# Predictions of a model fitted to DFT for possibly hypothetical materials

Ba3Sr3Sc3Ga3N10 (space group P-1) by ML-DFT-r2SCAN -> ε_inf 6.0
ordered Rb0.5Na0.5ReO4 (space group No. 12) by ML-DFT-r2SCAN -> ε_inf 2.5
C19H18ClNO (space group No. 2) by ML-r2SCAN and r2SCAN+rVV10 -> ε_inf 3.0
AgGa(TeO4)2 (space group C2/m) by ML-DFT-r2SCAN -> ε_inf 4.2